Estimates from a network trained on simulations for real and hypothetical materials (not simulated directly).

Formula & Theory & Remark & Ideal work of separation (W$_{sep}$) [J m⁻²] \\
\hline
Zr(0001)/YAlO$_{3}$(010) & ML-r2SCAN+rVV10 & this method failed a lab check & 3.08 \\
Pb(001) on CaF2(110) (fluorite structure) & ML-r2SCAN+rVV10 & this method failed a lab check & 0.30 \\
Ir(001)/B-terminated ReB$_{2}$(0001) & ML-r2SCAN+rVV10 & this method failed a lab check & 4.39 \\
Ag(001)/SrF$_{2}$(110) & ML-r2SCAN+rVV10 & this method failed a lab check & 0.44 \\
Pb(111)/ThO$_{2}$(111) & ML-r2SCAN+rVV10 & this method failed a lab check & 0.46 \\
Ir(111)/YTaO$_{4}$(−111) & ML-r2SCAN+rVV10 & this method failed a lab check & 1.18 \\
Ir(111) on Ga2O3(100) (β-gallia structure) & ML-r2SCAN+rVV10 & this method failed a lab check & 0.92 \\
Tl(0001) on VC(110) (rock salt structure) & ML-r2SCAN+rVV10 & this method failed a lab check & 1.84 \\
Rh(111)/TiC(110) & ML-r2SCAN+rVV10 & this method failed a lab check & 5.29 \\
Pb(111) on MoB2(10−14) (rhombohedral MoB2 structure) & ML-r2SCAN+rVV10 & this method failed a lab check & 1.63 \\
Ta(110)/NiGe(011) & ML-r2SCAN+rVV10 & this method failed a lab check & 3.63 \\
Cr(110) on LiTaO3(10−10) (lithium niobate structure) & ML-r2SCAN+rVV10 & this method failed a lab check & 1.78 \\
Os(0001)/ZnF$_{2}$(110) & ML-r2SCAN+rVV10 & this method failed a lab check & 0.83 \\
Pd(001)/Zr-terminated ZrB$_{2}$(0001) & ML-r2SCAN+rVV10 & this method failed a lab check & 5.61 \\
Ce(111)/CaF$_{2}$(110) & ML-r2SCAN+rVV10 & this method failed a lab check & 0.78 \\
Al(001)/Sr-terminated SrHfO$_{3}$(101) & ML-r2SCAN+rVV10 & this method failed a lab check & 1.20 \\